# Properties predicted by machine learning for known or invented materials (not simulated directly)

Task: estimate the ML-r2SCAN with HSE06's shift result for BiYOx glass (Bi:Y = 54:46) (remark: a learned potential made the glass; this method failed a lab check).
Answer: estimated Tauc optical gap 3.3 eV

Q: What does ML-r2SCAN with HSE06's shift give for amorphous Ba61Zr20Y19 oxide (remark: a learned potential made the glass; this method failed a lab check)?
A: The estimated Tauc optical gap is 4.5 eV.

Task: estimate the ML-r2SCAN with HSE06's shift result for Hf₀.₇₂Lu₀.₁₉Zr₀.₀₉O₁.₉₁ glass (remark: a learned potential made the glass; this method failed a lab check).
Answer: estimated Tauc optical gap 5.4 eV

Q: What does ML-r2SCAN with HSE06's shift give for amorphous Hf57W26Mg17 oxynitride with 33% N (remark: a learned potential made the glass; this method failed a lab check)?
A: The estimated Tauc optical gap is 3.3 eV.

Q: What does ML-r2SCAN with HSE06's shift give for Al₀.₆₈Ge₀.₁₄Si₀.₁₁La₀.₀₇O₁.₆₂ glass (remark: a learned potential made the glass; this method failed a lab check)?
A: The estimated Tauc optical gap is 5.7 eV.

Q: What does ML-r2SCAN with HSE06's shift give for amorphous Cu52Ni48 oxide (remark: a learned potential made the glass; this method failed a lab check)?
A: The estimated Tauc optical gap is 3.2 eV.

Task: estimate the ML-r2SCAN with HSE06's shift result for Nb₀.₅Zr₀.₄₃Bi₀.₀₇O₂.₂₁ glass (remark: a learned potential made the glass; this method failed a lab check).
Answer: estimated Tauc optical gap 4.2 eV

Q: What does ML-r2SCAN with HSE06's shift give for Si₀.₆₄Ga₀.₂₄P₀.₁₂O₁.₉₄ glass (remark: a learned potential made the glass; this method failed a lab check)?
A: The estimated Tauc optical gap is 5.6 eV.

Q: What does ML-r2SCAN with HSE06's shift give for LaBOx glass (La:B = 86:14) (remark: a learned potential made the glass; this method failed a lab check)?
A: The estimated Tauc optical gap is 5.0 eV.

Q: What does ML-r2SCAN with HSE06's shift give for amorphous As24Si46Se30 (remark: a learned potential made the glass; this method failed a lab check)?
A: The estimated Tauc optical gap is 1.6 eV.

Task: estimate the ML-r2SCAN with HSE06's shift result for As₀.₃₄Se₀.₂₇Te₀.₂₆Ge₀.₁₃ glass (remark: a learned potential made the glass; this method failed a lab check).
Answer: estimated Tauc optical gap 1.0 eV

Q: What does ML-r2SCAN with HSE06's shift give for silicon aluminum boron oxynitride glass (Si₀.₃₇Al₀.₃₂B₀.₃₁O₀.₉₆₉N₀.₄₇₇) (remark: a learned potential made the glass; this method failed a lab check)?
A: The estimated Tauc optical gap is 5.4 eV.

Q: What does ML-r2SCAN with HSE06's shift give for Hf₀.₇₉Ta₀.₂₁Ox glass (remark: a learned potential made the glass; this method failed a lab check)?
A: The estimated Tauc optical gap is 5.0 eV.

Q: What does ML-r2SCAN with HSE06's shift give for Si₀.₆₈Li₀.₁₇Na₀.₁₅O₁.₅₂ glass (remark: a learned potential made the glass; this method failed a lab check)?
A: The estimated Tauc optical gap is 6.5 eV.

Q: What does ML-r2SCAN with HSE06's shift give for Te₀.₅₂S₀.₂₃As₀.₁₆Se₀.₀₉ glass (remark: a learned potential made the glass; this method failed a lab check)?
A: The estimated Tauc optical gap is 0.8 eV.

Task: estimate the ML-r2SCAN with HSE06's shift result for amorphous Al72Y18Na6B4 oxide (remark: a learned potential made the glass; this method failed a lab check).
Answer: estimated Tauc optical gap 5.8 eV